* Sr12Ta6Te2O7 [#53], Sr vacancy migration, ion charge: 2, path: the easiest: ML-HSE06 on a learned potential's paths migration barrier 0.8 eV
* Ba16Hf3Ti12PbO48 [#107]: ML-hybrid DFT (HSE06) predicted band gap 3.2 eV
* In0.375Ga0.625As0.125Sb0.875/Al0.4375Ga0.5625As0.125Sb0.875 on GaSb(001): ML-HSE06 with spin–orbit coupling (remark: this method failed a lab check) electron barrier from the first layer into the second 0.5 eV
* SnO2-terminated BaSnO3(001)/Ir(111) interface: ML-r²SCAN+rVV10 with HSE06 band edges electron barrier 0.4 eV